| Crystal | Symmetry | Case | Functional | Remark | Result |
|---|---|---|---|---|---|
| Ti3Zr9C2N10 | P-3m1 | - | ML-DFT (r2SCAN) | - | ΔEf -1.80 eV per atom |
| film of Ni3Sn4 (100) on RbLaSe2 (10-14), coincidence cell 2 | - | - | ML-r²SCAN+rVV10 with HSE06 band edges | this method failed a lab check | n-type Schottky barrier 0.95 eV |
| P63/mmc Ta2GaC(0001) on R-3c AlF3(01-12) | - | - | ML-r²SCAN+rVV10 with HSE06 band edges | this method failed a lab check | n-type Schottky barrier 2.99 eV |
| Al2Zn3O6 | R3m | - | ML-DFT (r2SCAN) | without LO-TO splitting | top zone-centre optical mode 767 cm^-1 |
| Au5Y4Gd6S5 | I4/mcm | (101) facet | ML-DFT (r2SCAN) | - | γ_surf 0.99 J m⁻² |
| SnCaBa | Pnma | Ca_Ba + Ba_Ca antisite pair, charge: 0 | ML-DFT (r2SCAN) | - | close anti-site pair energy 0.40 eV |
| Ag2PdSr6 | P21/c | - | ML-DFT (r2SCAN) | - | ΔEf -0.25 eV per atom |
| Ag3In3Mn4MgF24 | P-3m1 | - | ML-r²SCAN+U and HSE06 | - | low-frequency dielectric constant 7.1 |
| Cd2Ho3PmTe8 | P1 | temperature: 300 | ML-DFT (r2SCAN) | - | direction-averaged phonon thermal conductivity of the isotopically pure crystal at 300 K from the Boltzmann transport equation with r2SCAN 1.36 W m⁻¹ K⁻¹ |
| ordered K4.5Rb4.5SiBi2 | P3m1 | - | ML-r²SCAN+rVV10 | - | average electron effective mass 0.210 m_e |
| Ta3Nb2Ru3W4 | P3 | - | ML-DFT (r2SCAN) | - | bulk modulus K 270 GPa |
| K2Rb6Li3TlCl6F3 | Aea2 | - | ML-r²SCAN+U+rVV10 | - | average electron effective mass 1.35 m_e |